Crystal  Method  Remark  n-type Schottky barrier [eV]
body-centered cubic W(110) on a Ca2Ga2O5(010) substrate  ML-r2SCAN+rVV10 with HSE06 band edges  this method failed a lab check  0.55
MnPt(101) on a tetragonal PbTiO3(100) substrate  ML-r2SCAN+rVV10 with HSE06 band edges  this method failed a lab check  0.48
Fm-3m Ag(111) on I4/mmm Rb2CaH4(001)  ML-r2SCAN+rVV10 with HSE06 band edges  this method failed a lab check  1.28
monoclinic MoTe2(001) on a CdO(100) substrate  ML-r2SCAN+rVV10 with HSE06 band edges  this method failed a lab check  -0.15
Pnma ZrPtGe(100) on F-43m InSb(110)  ML-r2SCAN+rVV10 with HSE06 band edges  this method failed a lab check  -0.13
FePt(001) on a LiI(100) substrate  ML-r2SCAN+rVV10 with HSE06 band edges  this method failed a lab check  2.55
TbHg(111) on a TlSe(110) substrate  ML-r2SCAN+rVV10 with HSE06 band edges  this method failed a lab check; 4f levels left out  0.04
Pm-3m MgAg(110) on R-3m SrNiF6(11-20)  ML-r2SCAN+rVV10 with HSE06 band edges  this method failed a lab check  0.46
ZrN(100) on a GdTaO4(11-1) substrate  ML-r2SCAN+rVV10 with HSE06 band edges  this method failed a lab check; 4f levels left out  0.74
Pm-3m ThTe(100) on Pnma Sn2S3(001)  ML-r2SCAN+rVV10 with HSE06 band edges  this method failed a lab check  0.47
ScAl3(100) on a ScNiBi(110) substrate  ML-r2SCAN+rVV10 with HSE06 band edges  this method failed a lab check  0.19
Nb4O5(101) on a CdAs2O6(10-12) substrate  ML-r2SCAN+rVV10 with HSE06 band edges  this method failed a lab check  0.22
Ca(111) on a GeSe(001) substrate  ML-r2SCAN+rVV10 with HSE06 band edges  this method failed a lab check  0.60
PdSb2(111) on a hexagonal ZnS(10-10) [4H polytype] substrate  ML-r2SCAN+rVV10 with HSE06 band edges  this method failed a lab check  1.65
Pm-3m LaB6(111) on P-3m1 ZrSe2(0001)  ML-r2SCAN+rVV10 with HSE06 band edges  this method failed a lab check  0.14
WN(0001) on a CaCN2(01-12) substrate  ML-r2SCAN+rVV10 with HSE06 band edges  this method failed a lab check  2.08
Ag(100) on a Pr2O2Se(0001) substrate  ML-r2SCAN+rVV10 with HSE06 band edges  this method failed a lab check; 4f levels left out  1.42
V3B2(100) on a Cu2ZnGeSe4(001) substrate  ML-r2SCAN+rVV10 with HSE06 band edges  this method failed a lab check  0.35
TiSe2(0001) on a Bi2Se3(0001) substrate  ML-r2SCAN+rVV10 with HSE06 band edges  this method failed a lab check  -0.18
rock-salt NbN(100) on a monoclinic HfZrO4(001) [ferroelectric hafnia (100)] substrate, fit 2  ML-r2SCAN+rVV10 with HSE06 band edges  this method failed a lab check  1.30
Pm-3m TiRu(110) on I41/a SrMoO4(001)  ML-r2SCAN+rVV10 with HSE06 band edges  this method failed a lab check  0.64
Fe(110) on a RbLaO2(10-14) substrate, fit 2  ML-r2SCAN+rVV10 with HSE06 band edges  this method failed a lab check  1.73
hexagonal NbN(10-11) on a 4H SiC(10-10) substrate  ML-r2SCAN+rVV10 with HSE06 band edges  this method failed a lab check  1.56
HfIr3(110) on a Sc2O3(100) substrate  ML-r2SCAN+rVV10 with HSE06 band edges  this method failed a lab check  1.73
Hf3Si2(100) on a SrS(100) substrate  ML-r2SCAN+rVV10 with HSE06 band edges  this method failed a lab check  0.36
Ti2AlC(0001) on a Sc2Si2O7(110) substrate  ML-r2SCAN+rVV10 with HSE06 band edges  this method failed a lab check  1.02
P-62m Pt2Ge(10-10) on C2/c ZrMo2O8(001)  ML-r2SCAN+rVV10 with HSE06 band edges  this method failed a lab check  0.59
Pnma ZrGe(110) on F-43m ZnSe(110)  ML-r2SCAN+rVV10 with HSE06 band edges  this method failed a lab check  0.82
La2BiO2(101) on a LiCl(100) substrate  ML-r2SCAN+rVV10 with HSE06 band edges  this method failed a lab check  2.89
Nb3Te(100) on a ferroelectric orthorhombic HfO2(100) substrate  ML-r2SCAN+rVV10 with HSE06 band edges  this method failed a lab check  1.63
Fm-3m Au(111) on P-3m1 AgScSe2(0001)  ML-r2SCAN+rVV10 with HSE06 band edges  this method failed a lab check  1.27
Nd(0001) on a TlAgTe(001) substrate  ML-r2SCAN+rVV10 with HSE06 band edges  this method failed a lab check; 4f levels left out  0.23